{"compound": "1L WSSe (S side down)/Zn(0001) interface", "method": "ML-r²SCAN+rVV10 with HSE06 band edges", "remark": "this method failed a lab check", "ΦBn [eV]": 0.4}
{"compound": "monolayer SnO on Ga(010)", "method": "ML-r²SCAN+rVV10 with HSE06 band edges", "remark": "this method failed a lab check", "ΦBn [eV]": 1.6}
{"compound": "monolayer GaS on TaSe2", "method": "ML-r²SCAN+rVV10 with HSE06 band edges", "remark": "this method failed a lab check", "ΦBn [eV]": 1.9}
{"compound": "1L BiOI/TaC(100) interface", "method": "ML-r²SCAN+rVV10 with HSE06 band edges", "remark": "this method failed a lab check", "ΦBn [eV]": -0.6}
{"compound": "1L GaTe/TiC(100) interface", "method": "ML-r²SCAN+rVV10 with HSE06 band edges", "remark": "this method failed a lab check", "ΦBn [eV]": 0.9}
{"compound": "1L Sb₂Te₃/Ag(111) interface", "method": "ML-r²SCAN+rVV10 with HSE06 band edges", "remark": "this method failed a lab check", "ΦBn [eV]": -0.3}
{"compound": "monolayer HfSe2 on Ti3C2Cl2", "method": "ML-r²SCAN+rVV10 with HSE06 band edges", "remark": "this method failed a lab check", "ΦBn [eV]": 0.2}
{"compound": "1L WSi₂N₄/Ti₂CCl₂ interface", "method": "ML-r²SCAN+rVV10 with HSE06 band edges", "remark": "this method failed a lab check", "ΦBn [eV]": 2.0}
{"compound": "1L SnO/Fe(110) interface", "method": "ML-r²SCAN+rVV10 with HSE06 band edges", "remark": "this method failed a lab check", "ΦBn [eV]": 1.7}
{"compound": "1L HfSe₂/NbS₂ interface", "method": "ML-r²SCAN+rVV10 with HSE06 band edges", "remark": "this method failed a lab check", "ΦBn [eV]": 1.2}
{"compound": "1L ZrNCl/Cu₃Au(111) interface", "method": "ML-r²SCAN+rVV10 with HSE06 band edges", "remark": "this method failed a lab check", "ΦBn [eV]": 0.2}
{"compound": "monolayer GaSe on Ti2CCl2", "method": "ML-r²SCAN+rVV10 with HSE06 band edges", "remark": "this method failed a lab check", "ΦBn [eV]": 1.4}
{"compound": "1L SnO/HfTe₂ interface", "method": "ML-r²SCAN+rVV10 with HSE06 band edges", "remark": "this method failed a lab check", "ΦBn [eV]": 2.6}
{"compound": "1L PbI₂/Ti₃C₂Cl₂ interface", "method": "ML-r²SCAN+rVV10 with HSE06 band edges", "remark": "this method failed a lab check", "ΦBn [eV]": 0.4}
{"compound": "1L PtS₂/VSe₂ interface", "method": "ML-r²SCAN+rVV10 with HSE06 band edges", "remark": "this method failed a lab check", "ΦBn [eV]": 0.9}
{"compound": "1L Bi₂Te₃/Pb(111) interface", "method": "ML-r²SCAN+rVV10 with HSE06 band edges", "remark": "this method failed a lab check", "ΦBn [eV]": -0.8}
{"compound": "1L HfS₂/NbSe₂ interface", "method": "ML-r²SCAN+rVV10 with HSE06 band edges", "remark": "this method failed a lab check", "ΦBn [eV]": 0.8}
{"compound": "monolayer HfSe2 on Nb(100)", "method": "ML-r²SCAN+rVV10 with HSE06 band edges", "remark": "this method failed a lab check", "ΦBn [eV]": 0.3}
{"compound": "1L SnS₂/W(100) interface", "method": "ML-r²SCAN+rVV10 with HSE06 band edges", "remark": "this method failed a lab check", "ΦBn [eV]": 0.7}
{"compound": "1L Bi₂Te₃/TiC(100) interface", "method": "ML-r²SCAN+rVV10 with HSE06 band edges", "remark": "this method failed a lab check", "ΦBn [eV]": -0.5}
{"compound": "1L MoSe₂/Ag(110) interface", "method": "ML-r²SCAN+rVV10 with HSE06 band edges", "remark": "this method failed a lab check", "ΦBn [eV]": 0.4}
{"compound": "monolayer h-BN on ZrSiTe", "method": "ML-r²SCAN+rVV10 with HSE06 band edges", "remark": "this method failed a lab check", "ΦBn [eV]": 3.7}
{"compound": "1L GeS/1T-TaSe₂ interface", "method": "ML-r²SCAN+rVV10 with HSE06 band edges", "remark": "this method failed a lab check", "ΦBn [eV]": 1.8}
{"compound": "1L ZrSe₂/Pt₃Sn(111) interface", "method": "ML-r²SCAN+rVV10 with HSE06 band edges", "remark": "this method failed a lab check", "ΦBn [eV]": 0.3}